Q: What does ML-r2SCAN+rVV10 give for the (110) surface of InSnBi (I4mm)?
A: The surface energy per unit area is 0.46 J m⁻².

Q: What does ML-r2SCAN+rVV10 give for the (301) surface plane of Fr<sub>2</sub>NbI<sub>4</sub>F<sub>2</sub> (I4/mmm, #139)?
A: The surface energy per unit area is 0.15 J m⁻².

Q: What does ML-DFT (r2SCAN) give for the (100) surface plane of LiGdOSe (P4/nmm, #129)?
A: The surface energy per unit area is 0.81 J m⁻².

Task: estimate the ML-r2SCAN+U result for the (001) surface plane of Na<sub>2</sub>MgZnF<sub>6</sub> (Pna2<sub>1</sub>, #33).
Answer: surface energy per unit area 0.65 J m⁻²